ML-r2SCAN gives a (100)-oriented surface of Au-Zr-Ga compound Au2ZrGa [Fm-3m, no. 225] a workfunction of 4.65 eV.